Please note that all values here are machine-learned estimates of the indicated method's results, not actual calculations or measurements. Some random noise has been added.

The predicted relaxed work of adhesion for Al3Sc(111) in contact with Ti-ended TiB2(0001) (aluminium diboride structure) across an interface containing Si at a dose of 1.9e14 cm^-2 (remark: not checked against measurements), using ML-estimated r2SCAN, is 3.1 J/m2.
The predicted relaxed film-substrate work of separation for TiAl(101) on Hf-ended SrHfO3(010) (orthorhombic perovskite structure) with Al at an areal density of 10.5 nm^-2 where the two meet (remark: this method failed a lab check: a work of adhesion's change between two substrates), using ML-estimated r2SCAN+rVV10, is 1.2 J/m².
The ML-estimated r2SCAN functional places the relaxed interfacial work of separation for M′-fergusonite-type YTaO4(-111) covered first with a sheet density of 1.2e15 F atoms per cm² and then with Cd(0001) (remark: not checked against measurements) at 1.02 J/m2.
If you need the work of separation after relaxation for the Bi(0001)/B-ended ZrB2(0001) (aluminium diboride structure) stack with B at 7.1 atoms per nm² between the layers (remark: not checked against measurements), ML-estimated r2SCAN gives 0.2 J/m².
[ML-estimated r2SCAN] The relaxed work of adhesion for CuPd(110) in contact with Mo2N(001) (anti-anatase structure) across an interface containing F at a dose of 6.9e14 cm^-2 (remark: not checked against measurements) is about 1.0 J/m2.
In this work, the impurity-modified work of separation for the Cu(111)/anti-anatase-type Mo2N(001) junction incorporating O at a coverage of 0.15 ML (remark: this method has passed no lab check, and failed one on pairs that react) at the ML-estimated r2SCAN+rVV10 level is about 2.2 J/m².
The relaxed work of separation (impurity left on the energetically preferred surface) obtained with ML-estimated r2SCAN+rVV10 for an interface holding 0.58 ML of N between W(110) and ScB2(10-11) (aluminium diboride structure) (remark: this method has passed no lab check, and failed one on pairs that react) is 3.43 J/m².
Property: relaxed work of separation; system: a film of AgMg(110) on CuAl2-type W2B(101) with Mn impurities at 1.4e15 cm⁻² at the interface (remark: not checked against measurements); ML-estimated r2SCAN value: 2.89 J/m2.
With the ML-estimated r2SCAN functional, the relaxed separation work (lower of the values for leaving the impurity on the film or on the substrate) for Al(111)/rutile-type MgF2(110) with Cr impurities at 8.8e14 cm⁻² between film and substrate (remark: not checked against measurements) works out to 0.64 J/m2.
ML-estimated r2SCAN+rVV10 predicts the relaxed interfacial work of separation for PdCoO2(01-12) (delafossite structure) covered first with S at a coverage of 0.42 ML and then with Ru(0001) (remark: this method has passed no lab check, and failed one on pairs that react) to be 0.8 J/m2.
For a system consisting of In(101) on Al-ended Ta2AlC(0001) (211 MAX structure) with N at 6.1 atoms per nm² trapped beneath the film (remark: not checked against measurements), the ML-estimated r2SCAN relaxed separation work is 0.6 J/m2.
The value we adopt for the ML-estimated r2SCAN separation energy per unit area (after relaxation, impurity kept on the side that minimizes the energy) of a film of Au(111) on MoB(112) (α-MoB structure) with C at 11.3 atoms per nm² at the interface (remark: not checked against measurements) is 0.6 J/m².
ML-estimated r2SCAN+rVV10 relaxed separation work for the Bi(0001)/SiO2(110) (rutile structure) boundary decorated with an amount of Ti equivalent to 2.43 ML (remark: this method failed a lab check: a work of adhesion's change between two substrates): 1.31 J/m2.
The entry for an overlayer of TiAl(101) on baddeleyite-type HfO2(111) with 12.3 S atoms per square nanometre at the buried interface (remark: not checked against measurements) records the ML-estimated r2SCAN interfacial work of separation as 0.0 J/m2.
The relaxed interfacial work of separation that ML-estimated r2SCAN assigns to a film of Bi(0001) on monoclinic tungsten trioxide-type WO3(001) with F at a coverage of 1.17 ML at the interface (remark: not checked against measurements) is about 0.49 J/m2.
The predicted relaxed adhesion energy (work per area to split the interface, minimized over which surface keeps the impurity) for tugarinovite-type MoO2(100) coated with Pd(111), with 9.7 atoms of H per square nanometre at the boundary (remark: this method has passed no lab check, and failed one on pairs that react), using ML-estimated r2SCAN+rVV10, is 1.2 J/m2.
